# Machine-learning estimates for materials that may not exist (not calculations)

Formula & Symmetry & Method & Remark & R2SCAN gap with the coupling [eV] \\
\hline
ordered Cs$_{1.5}$Li$_{0.5}$Se & P-4m2 & ML-r2SCAN + spin-orbit coupling & - & 2.18 \\
Na$_4$PdP$_2$S$_8$ & P-1 & ML-r2SCAN + spin-orbit coupling & - & 1.87 \\
C35H30BrFP4O4 & P1 & ML-r2SCAN + spin-orbit coupling & - & 3.65 \\
C$_4$H$_8$P$_{12}$O$_6$ & P2$_1$/c & ML-r2SCAN + spin-orbit coupling & - & 2.99 \\
Na$_2$Er$_2$B$_2$SeO$_{10}$ & Pnnm & ML-r2SCAN + spin-orbit coupling & 4f levels left out & 3.38 \\
CaSe$_2$ & Pm-3m & ML-r2SCAN + spin-orbit coupling & - & 0.67 \\
BaSnN$_2$ & Pnma & ML-r2SCAN + spin-orbit coupling & - & 1.22 \\
Na$_2$CdSnS$_4$ & Pmn2$_1$ & ML-r2SCAN + spin-orbit coupling & - & 2.26 \\
ZnGeUO$_6$ & P-31c & ML-r2SCAN + spin-orbit coupling & - & 1.81 \\
C18H17NPt4 & P21 & ML-r2SCAN + spin-orbit coupling & - & 1.64 \\
C$_{13}$H$_8$Br$_2$FNSe & P-1 & ML-r2SCAN + spin-orbit coupling & - & 2.43 \\
Cs$_2$RbCdH$_5$ & I4/mcm & ML-r2SCAN + spin-orbit coupling & - & 3.12 \\